Learned estimates of DFT results for possibly hypothetical materials (not calculations)

ML SnS$_{2}$ supported on Ru(0001) by ML-r²SCAN+rVV10 -> unrelaxed interfacial cleavage energy 6.29 J/m²
ML α-In$_{2}$Se$_{3}$ (tetrahedral In down) supported on Pb(111) by ML-r²SCAN+rVV10 -> unrelaxed interfacial cleavage energy 0.33 J/m²
ML HfS$_{2}$ supported on PdBi$_{2}$ by ML-r²SCAN+rVV10 -> unrelaxed interfacial cleavage energy 0.41 J/m²
ML WSSe (Se side down) supported on Tl(0001) by ML-r²SCAN+rVV10 -> unrelaxed interfacial cleavage energy 0.41 J/m²
ML MoSSe (Se side down) supported on Au(100) by ML-r²SCAN+rVV10 -> unrelaxed interfacial cleavage energy 0.73 J/m²
ML Bi$_{2}$Se$_{3}$ supported on Cu(110) by ML-r²SCAN+rVV10 -> unrelaxed interfacial cleavage energy 1.64 J/m²
monolayer MoSe2 on TiSe2 by ML-r²SCAN+rVV10 -> unrelaxed interfacial cleavage energy 0.28 J/m²
ML GeS supported on Ta$_{2}$Se by ML-r²SCAN+rVV10 -> unrelaxed interfacial cleavage energy 0.33 J/m²